Values estimated by a neural network for possibly hypothetical materials:

PdGaO4 (palladium gallium oxide) (I41md) by ML-r²SCAN => density 6.55 g/cm³
SrCa3S9 (strontium calcium sulfide) (P21/m) by ML-r²SCAN => density 2.75 g/cm³
AlWBiSi3 (aluminum tungsten bismuth silicide) (P4mm) by ML-r²SCAN => density 7.79 g/cm³
NiIn7Zn14Sc4Mg (P-4m2) by ML-r²SCAN => density 6.78 g/cm³